ML-r²SCAN+U gives Te2TiO5 in Pca21 a ΔHf of -1.82 eV atom⁻¹.
an ML model of the study of a defect (r²SCAN, against HSE06's band edges, with one trapped carrier's self-interaction removed) predicts that Ga on Si's site in Ca2SiS4 in Pnma (remark: further charges may be stable) has a mid-gap defect formation energy in the most favourable chemical-potential limit of 0.02 eV.
ML-r2SCAN predicts that paired Al-on-Ca and Ca-on-Al antisites in Ca3Al2O6 (tricalcium aluminate) in I4/mmm (charge: 0) has an antisite pair formation energy (nearby sites) of 3.35 eV.
ML-HSE06 gives MnI2O6 in Pbcn an ε∞ of 4.15.
ML-r2SCAN gives IrNi on amorphous Al2O3 with 4.5 O/nm² between them (remark: a learned potential made the glass) a rigid work of separation of 1.82 J/m2.
ML-r²SCAN+rVV10 predicts that tetragonal TlInTe2(110) covered by hexagonal Co(0001) (remark: this method failed a lab check) has a work of separation of 1.10 J/m2.
ML-HSE06 gives Ba3CdNb2O9 in P-3c1 a predicted electronic band gap of 4.72 eV.
ML-r2SCAN gives Na3BiIn2Se6 in P-1 an ε∞ of 7.26.
ML-r²SCAN+rVV10 predicts that Rb8Si2Au11NO12 in Cmce has a shear modulus of 10.8 GPa.
ML-r²SCAN+rVV10 gives a (100)-oriented Cd2ZnTe2S surface in Cmc21 an E_vac − E_VBM of 5.78 eV.
ML-RPBE predicts that a (211)-oriented PtS4 surface in Pnnm has a RPBE-calculated adsorption energy E_ads for CO of -0.47 eV.
an ML model of an optimally tuned hybrid gives B2N3H3 in Cmc21 a predicted electronic band gap of 6.93 eV.